Machine-learning estimates, not calculations

rock-salt ThGe(100)/cubic TiNiSn(100) junction
functional: ML-estimated r2SCAN+rVV10
remark: this method failed a lab check: work of separation
work of separation per unit area: 2.85 J/m^2

cubic PtSn2(110)/cubic CoGa(110) junction
functional: ML-estimated r2SCAN+rVV10
work of separation per unit area: 2 J/m^2

Pnma IrSi(101) on Fm-3m NaH(100)
functional: ML-estimated r2SCAN+rVV10
remark: this method failed a lab check: work of separation
work of separation per unit area: 1.01 J/m^2

tetragonal Sr2Nb5O9(001)/cubic YPt3(100) junction
functional: ML-estimated r2SCAN+rVV10
work of separation per unit area: 2.56 J/m^2

tetragonal Mo2N(001)/cubic ErSb(100) junction
functional: ML-estimated r2SCAN+rVV10
work of separation per unit area: 2.76 J/m^2

cubic CoAl2O4(100)/cubic TiNiSn(100) junction
functional: ML-estimated r2SCAN+rVV10
work of separation per unit area: 2.59 J/m^2

A15 W(110)/monoclinic Ta2Te3(20-1) junction
functional: ML-estimated r2SCAN+rVV10
work of separation per unit area: 1.56 J/m^2

MAX-phase V2GaC(0001)/tetragonal TaP(103) junction
functional: ML-estimated r2SCAN+rVV10
work of separation per unit area: 4.28 J/m^2

hexagonal ScB2(0001)/orthorhombic PdF4(100) junction
functional: ML-estimated r2SCAN+rVV10
remark: this method failed a lab check: work of separation
work of separation per unit area: 9.23 J/m^2

Pca21 Bi2MoO6(110) on Cmcm KCuO2(010)
functional: ML-estimated r2SCAN+rVV10
work of separation per unit area: 0.59 J/m^2

Pmna PdP2O6(010) on Fm-3m PbSe(100)
functional: ML-estimated r2SCAN+rVV10
work of separation per unit area: 0.52 J/m^2

P4/mmm TiAl(001) on Fm-3m K2Se(111)
functional: ML-estimated r2SCAN+rVV10
remark: this method failed a lab check: work of separation
work of separation per unit area: 0.32 J/m^2

rhombohedral AlF3(01-12)/orthorhombic SrSnO3(001) junction
functional: ML-estimated r2SCAN+rVV10
work of separation per unit area: 1.63 J/m^2

tetragonal Hf3Te2(001)/cubic Fe4N(100) junction
functional: ML-estimated r2SCAN+rVV10
work of separation per unit area: 1.99 J/m^2

cubic AlAs(111)B/rhombohedral NiTiO3(0001) junction
functional: ML-estimated r2SCAN+rVV10
work of separation per unit area: 2 J/m^2

Fm-3m Cu(111) on P3121 GaPO4(0001)
functional: ML-estimated r2SCAN+rVV10
remark: this method failed a lab check: work of separation
work of separation per unit area: 1.55 J/m^2

Pm-3n Mo3Ge(100) on Cmcm TiSi2(010)
functional: ML-estimated r2SCAN+rVV10
work of separation per unit area: 4.63 J/m^2

Pna21 BeSiN2(010) on P21/m TiS3(10-1)
functional: ML-estimated r2SCAN+rVV10
work of separation per unit area: 0.39 J/m^2

Cmcm DyCl3(010) on I41/amd Mg2NF(101)
functional: ML-estimated r2SCAN+rVV10
work of separation per unit area: 0.49 J/m^2

Fm-3m ThN(111) on Fm-3m LaH2(111)
functional: ML-estimated r2SCAN+rVV10
work of separation per unit area: 2.12 J/m^2

hexagonal TaSi2(0001)/hexagonal Zr5Si3(0001) junction
functional: ML-estimated r2SCAN+rVV10
work of separation per unit area: 3.83 J/m^2

hexagonal Ti2AlC(0001)/fcc Cu(100) junction
functional: ML-estimated r2SCAN+rVV10
work of separation per unit area: 4.38 J/m^2

Pt3Sn(111) on W2B(101) (CuAl2 structure)
functional: ML-estimated r2SCAN+rVV10
remark: this method has passed no lab check, and failed one on pairs that react
interface separation energy: 4.18 J/m^2

cubic GeTe(110)/tetragonal XeF2(101) junction
functional: ML-estimated r2SCAN+rVV10
work of separation per unit area: 0.29 J/m^2

C-terminated tungsten carbide-type WC(0001) covered by Ce(111)
functional: ML-estimated r2SCAN+rVV10
remark: this method has passed no lab check, and failed one on pairs that react
interface separation energy: 6.2 J/m^2

cubic AcH2(111)/tetragonal NbPd3(101) junction
functional: ML-estimated r2SCAN+rVV10
work of separation per unit area: 2.72 J/m^2

Cmcm FeAl6(001) on I4/mmm Pt2Si(101)
functional: ML-estimated r2SCAN+rVV10
work of separation per unit area: 3.03 J/m^2

B2 TbZn(110)/orthorhombic HfSi(210) junction
functional: ML-estimated r2SCAN+rVV10
work of separation per unit area: 2.44 J/m^2

P63/mmc InGaO3(11-20) on I-42d CdSnP2(100)
functional: ML-estimated r2SCAN+rVV10
work of separation per unit area: 1.11 J/m^2

hexagonal Ti3Se4(10-10)/MAX-phase V2GaC(0001) junction
functional: ML-estimated r2SCAN+rVV10
work of separation per unit area: 2.66 J/m^2

cubic ScAl3(100)/orthorhombic FeB(210) junction
functional: ML-estimated r2SCAN+rVV10
work of separation per unit area: 3.25 J/m^2

CoAl(110) on SrHfO3(001) (orthorhombic perovskite structure)
functional: ML-estimated r2SCAN+rVV10
remark: this method failed a lab check: a work of adhesion's change between two substrates
interface separation energy: 1.43 J/m^2